Rough figures, taken from calculations and perturbed at random

Task: estimate the approximate HSE06 result for Mg on Hf's site next to Sc on Hf's site in HfO2 (space group Pca21) (remark: the host may rearrange around Mg_Hf(0)).
Answer: energy released by the reaction Mg_Hf(0) + Sc_Hf(-1) → Mg_Hf–Sc_Hf(-1) 0.76 eV